Machine-learning estimates, not calculations

[estimated r2SCAN+rVV10] Pm-3m RuAl(110) on P42/mnm TiO2(100) (remark: this method failed a lab check: work of separation): ideal work of separation (W_sep) = 1.21 J/m^2
[estimated r2SCAN+rVV10] film of Si(100) on SrTiN2(001): ideal work of separation (W_sep) = 2.5 J/m^2
[estimated r2SCAN+rVV10] film of Ta(110) on GeS(001) (remark: this method failed a lab check: work of separation): ideal work of separation (W_sep) = 2.51 J/m^2
[estimated r2SCAN+rVV10] film of HfB12(111) on Ga(001): ideal work of separation (W_sep) = 2.41 J/m^2
[estimated r2SCAN+rVV10] film of Mo3B2(100) on LaMg2(100): ideal work of separation (W_sep) = 3.27 J/m^2
[estimated r2SCAN+rVV10] P6/mmm TaB2(0001) on I41md NbAs(001): ideal work of separation (W_sep) = 5.05 J/m^2
[estimated r2SCAN+rVV10] film of TiN(100) on CuAlTe2(001) (remark: this method failed a lab check: work of separation): ideal work of separation (W_sep) = 0.58 J/m^2
[estimated r2SCAN+rVV10] film of Al(111) on Cs2TeBr6(111) (remark: this method failed a lab check: work of separation): ideal work of separation (W_sep) = 0.44 J/m^2
[estimated r2SCAN+rVV10] Pm-3m YMg(110) on R-3m AgScO2(01-12) (remark: this method failed a lab check: work of separation): ideal work of separation (W_sep) = 2.48 J/m^2
[estimated r2SCAN+rVV10] film of VB(010) on YAlO3(100) (remark: this method failed a lab check: work of separation): ideal work of separation (W_sep) = 2.51 J/m^2
[estimated r2SCAN+rVV10] film of PaN(111) on Mg(10-11): ideal work of separation (W_sep) = 2.12 J/m^2
[estimated r2SCAN+rVV10] film of Sn(101) on Tl(10-11): ideal work of separation (W_sep) = 0.96 J/m^2